# Learned estimates of DFT results for known or invented materials (not first-principles results)

At the ML-r2SCAN+rVV10 level, Rb₄AgIBr₂ [P2/m] shows an E_form (SOC) of -1.31 eV per atom. At the ML-r2SCAN shifted to the HSE06 gap level, Ca₂PtO₄ [Pbam] shows an α at 589 nm (direct transitions only) of 0.0 per μm. At the ML-r²SCAN level, LaTi₃Fe₈ [R3m] shows a Fermi-surface rms average of v_F of 2.63 ×10⁵ m/s. At the ML-r²SCAN level, Pd3Cu2Ag [P4/mmm] shows a dielectric loss factor ε″ at 633 nm wavelength of 17.0. At the ML-r²SCAN level, Sc₂Au₃Sn [Pmm2] shows an Im ε_inter at ħω = 2 eV of 16.8. According to ML-r2SCAN+rVV10, RhSbO₄ [C2/m] (at T = 300 K) has a frequency ω at which the normalized cumulative κ_L reaches 50% of 93 1/cm. According to ML-r²SCAN, Mg₂Mn₃TiS₈ [C2/m] has a saturation magnetic polarisation J_s of 0.397 T. According to ML-r²SCAN, Mg₄Ir₅In [P4/mmm] has an Im ε_inter at ħω = 1.25 eV of 7.8.